Estimated by a model fitted to DFT

We ran estimated HSE06 on K at a site normally held by Si in the first coordination shell of substitutional In on the Si site in diamond cubic Si (Fd-3m) and found that its binding energy for In_Si(-1) + K_Si(+1) → In_Si–K_Si(0) is 1.42 eV.
When a nearest-neighbor pair of substitutional tellurium on the nitrogen sublattice and substitutional chlorine on the nitrogen sublattice in wurtzite GaN is calculated with surrogate HSE06, the association energy for Cl_N(+2) + Te_N(+1) → Cl_N–Te_N(+3) is -0.69 eV.